Task: estimate the ML-r2SCAN+rVV10 result for Mo₃F₈ (#14) (remark: without LO-TO splitting).
Answer: highest optical phonon frequency at Γ 598 cm^-1

Q: What does ML-r²SCAN give for Fe5Mn2 (I4/mmm) (remark: without LO-TO splitting)?
A: The highest optical phonon frequency at Γ is 302 cm^-1.

Q: What does ML-r²SCAN give for C₉H₈N₂O₇ (#43) (remark: without LO-TO splitting)?
A: The highest optical phonon frequency at Γ is 3398 cm^-1.

Q: What does ML-r²SCAN give for Ba₃CaPtO₆ (#194) (remark: without LO-TO splitting)?
A: The highest optical phonon frequency at Γ is 598 cm^-1.

Q: What does ML-r²SCAN give for Sm4Y2C3N6O6 (P1) (remark: without LO-TO splitting)?
A: The highest optical phonon frequency at Γ is 2232 cm^-1.

Task: estimate the ML-r²SCAN result for CaMg₄ZnTe₂S₄ (#14) (remark: without LO-TO splitting).
Answer: highest optical phonon frequency at Γ 381 cm^-1

Task: estimate the ML-r2SCAN+rVV10 result for ZnIn₃AsS₄ (#60) (remark: without LO-TO splitting).
Answer: highest optical phonon frequency at Γ 354 cm^-1

Q: What does ML-r²SCAN give for Hf(TeO₃)₂ (#205) (remark: without LO-TO splitting)?
A: The highest optical phonon frequency at Γ is 884 cm^-1.

Q: What does ML-r²SCAN give for Tl₂O₃ (#164) (remark: without LO-TO splitting)?
A: The highest optical phonon frequency at Γ is 480 cm^-1.

Q: What does ML-r2SCAN+rVV10 give for Cs₁₂H₄I₇Cl (#148) (remark: without LO-TO splitting)?
A: The highest optical phonon frequency at Γ is 670 cm^-1.

Task: estimate the ML-r²SCAN result for Sr₂Y₂O₅ (#12) (remark: without LO-TO splitting).
Answer: highest optical phonon frequency at Γ 542 cm^-1

Task: estimate the ML-r2SCAN+rVV10 result for Li2C6H4O8S2·2H2O (P-1) (remark: without LO-TO splitting).
Answer: highest optical phonon frequency at Γ 3603 cm^-1

Task: estimate the ML-r2SCAN+U result for N₅Cr₂F₁₂ (#1) (remark: without LO-TO splitting).
Answer: highest optical phonon frequency at Γ 2630 cm^-1

Task: estimate the ML-r²SCAN result for ordered Mg₀.₅Zn₀.₅SiSb₂ (#82) (remark: without LO-TO splitting).
Answer: highest optical phonon frequency at Γ 348 cm^-1

Task: estimate the ML-r²SCAN result for Mg₁₄HfBi (#187) (remark: without LO-TO splitting).
Answer: highest optical phonon frequency at Γ 285 cm^-1

Q: What does ML-r²SCAN give for Ba₂Mg₂S₃O (#152) (remark: without LO-TO splitting)?
A: The highest optical phonon frequency at Γ is 531 cm^-1.

Task: estimate the ML-r2SCAN+U+rVV10 result for AlBa₅O₁₂ (#12) (remark: without LO-TO splitting).
Answer: highest optical phonon frequency at Γ 1040 cm^-1

Task: estimate the ML-r2SCAN+rVV10 result for In27BiP26 (F-43m) (remark: without LO-TO splitting).
Answer: highest optical phonon frequency at Γ 346 cm^-1

Q: What does ML-r²SCAN give for Li₂Zn₃O₄ (#115) (remark: without LO-TO splitting)?
A: The highest optical phonon frequency at Γ is 606 cm^-1.

Task: estimate the ML-HSE result for Mg₂GeO₄ (#139) (remark: without LO-TO splitting).
Answer: highest optical phonon frequency at Γ 752 cm^-1

Task: estimate the ML-r²SCAN result for Cs₄GeO₄ (#2) (remark: without LO-TO splitting).
Answer: highest optical phonon frequency at Γ 682 cm^-1

Task: estimate the ML-r2SCAN+U result for Cs₄CdNi₃F₁₂ (#166) (remark: without LO-TO splitting).
Answer: highest optical phonon frequency at Γ 488 cm^-1

Task: estimate the ML-r²SCAN result for NaLiSe (#155) (remark: without LO-TO splitting).
Answer: highest optical phonon frequency at Γ 363 cm^-1

Q: What does ML-r²SCAN give for AuNbS2 (P-6m2) (remark: without LO-TO splitting)?
A: The highest optical phonon frequency at Γ is 454 cm^-1.